These calculated values have been blurred a little, so none is exact.

The predicted band offset CBM(GaTe) − CBM(ZrSe3) for the GaTe/ZrSe3 vdW heterojunction, using approximate r2SCAN+rVV10 with HSE06 band edges, is about 0.77 eV.
Going by approximate r2SCAN+rVV10 with HSE06 band edges, the band offset VBM(Bi2Al4O9) − VBM(SrTiO3) for a Bi2Al4O9 (010) (Pbam)/SrTiO3 (110) (Pm-3m) stack should be about -0.1 eV.
In this work, the binding energy (EF at the CBM, > 0 is attractive) for the (Hf_Si + S_O) complex in alpha-quartz SiO2 (P3221, No. 154) (remark: some electrons of Hf_Si–S_O(-2) may be the host's own; the host may rearrange around Hf_Si–S_O(-2)) at the approximate HSE06 hybrid DFT level is 1.9 eV.
Note that the approximate HSE06 hybrid DFT binding energy ((Be_Al-V_As)′′ formed from Be_Al′ + V_As′, > 0 is attractive) for the (Be_Al + V_As) complex in zinc-blende AlAs (F-43m, No. 216) (remark: the host may rearrange around Be_Al–v_As(-2)) is -0.10 eV.
Based on approximate HSE06 with spin–orbit coupling, the ΔE_seg (bulk reference) for a-Ti0.50Si0.50/Si interface model 14 with B_Si in plane 4 (site 4, 4 Si in the first shell) is estimated at -0.6 eV.
If approximate HSE06 hybrid DFT is used for B on C's site next to P on Si's site in 4H-SiC (P63mc), the resulting binding energy (neutral pair from neutral constituents, > 0 is attractive) is 3.73 eV.
Using approximate HSE06 hybrid DFT, we find that the binding energy ((C_O-C_O)^{••} formed from C_O^{×} + C_O^{••}, > 0 is attractive) for the (C_O + C_O) complex in α-quartz SiO2 (P3221, No. 154) (remark: the host may rearrange around C_O–C_O(+2)) is about 4.74 eV.
The predicted binding energy (neutral pair from neutral constituents, > 0 is attractive) for the (Be_Al + Zr_Al) complex in 2H-AlN, using approximate HSE06 hybrid DFT, is about 4.43 eV.
With approximate HSE06 hybrid DFT, the (+3/0) CTL above the VBM for the (F_O + N_O) complex in m-ZrO2 is about 2.1 eV.
The approximate r2SCAN meta-GGA number for the energy change on moving the impurity from the main interface site to a substitutional site in the second atomic layer of Ge of substitutional Te on the Ge site at the GaAs/Ge(001) interface (1.55×10¹⁴ per cm²) is 0.01 eV.
Applied to diffusion of interstitial Li in GaN (P63mc, No. 186, wurtzite, +1 charge state), approximate r2SCAN meta-GGA gives the three-dimensional diffusion barrier (upper limit) as 1.26 eV.
Our approximate r2SCAN meta-GGA estimate of the solute segregation energy ΔE_seg referenced to a bulk-like site in Si for substitutional B on Ge or Si sites at the Si/Si0.75Ge0.25(001) heterointerface (1.66×10¹⁴ per cm²) (remark: the alloy is an ordered stand-in) is -0.10 eV.
